Within ML-DFT-r2SCAN, the crystalline NbAlC2/a-Al2O3 interface, with 7 interfacial O atoms per nm² (remark: a learned potential made the glass; this method failed a lab check) is found to have an effective work function of the metal on the dielectric of 4.54 eV.